Estimates, from a fitted model

Columns: ML-estimated direct gap [eV]; ML-estimated formation enthalpy [eV per atom]; ML-estimated dielectric constant ε_∞; ML-estimated atomic volume [Å³]; ML-estimated thermal conductivity [W/(m K)]
Ta2SrCaO7, 4.2 -3.29 4.05 13.43 1.52
orthorhombic AsO3 (P212121, No. 19), 4.2 -1.19 3.14 13.02 10.7
InCoSn3P4, 1.0 -0.25 17.5 21.1 2.72
SmO2, 5.3 -3.27 4.25 13.38 4.98
Dy2Se3, 1.5 -2.10 8.0 25.4 1.48
monoclinic Co2VIO7 (Pc, No. 7), 2.4 -1.49 4.34 12.94 1.49
orthorhombic ScHSe (Pnma, No. 62), 1.8 -1.35 9.1 14.51 5.8
Ge0.57Sn0.43S, 1.5 -0.46 11.5 22.5 0.98
CsTmCaSe3, 3.4 -2.06 4.81 30.5 1.39
Rb3PtCl5, 3.6 -1.70 2.59 31.1 0.72
Si3RhO3, 2.3 -1.88 7.2 13.23 6.2
BeGa2S4, 4.0 -1.03 5.3 19.17 5.8
PdNa2O2, 2.8 -1.30 4.16 13.22 4.22
orthorhombic Ge0.96Sn0.04S (Pnma, No. 62), 1.5 -0.36 11.5 21.0 1.56
K6Ta2SnS9, 3.0 -1.32 4.13 28.3 0.69
Ta0.38Hf0.5O1.5N0.62, 3.1 -2.72 5.4 11.88 4.24
KCl0.04Br0.96, 6.8 -2.05 2.33 35.8 2.90
VI3Cl8, 1.7 -0.64 4.82 29.8 0.83
Ba2BTaO6, 4.5 -3.21 3.80 14.49 2.61
monoclinic Mn4Cs7Te8 (C2/c, No. 15), 2.4 -1.04 4.52 42.5 0.74
Yb0.8Y0.2F3, 4.9 -4.23 2.34 12.45 2.24
WAlN3, 2.9 -0.71 6.2 12.50 12.9
HfBr3, 0.9 -1.56 8.0 30.9 6.2
H5PbGa2SO6Cl, 5.0 -1.37 3.30 12.52 1.01